Machine-learning estimates, not calculations

Within estimated DFT-HSE06, iodine hopping between interstitial positions in bulk 2H-molybdenum(IV) sulfide (q=-1) is found to have a migration barrier of 1.07 eV. Within estimated DFT-HSE06, zirconium hopping between interstitial positions in 4H-carborundum (q=+1) is found to have a migration barrier of 2.31 eV. Migration of the Re_Ga–V_Ga pair in zincblende gallium(III) antimonide (q=+1) was studied in ML-DFT-r2SCAN, where its migration barrier equals 1.83 eV. Within ML-predicted DFT-r2SCAN, migration of the As_Sc–V_Sc pair in bixbyite scandium(III) oxide (q=-1) is found to have a migration barrier of 2.59 eV.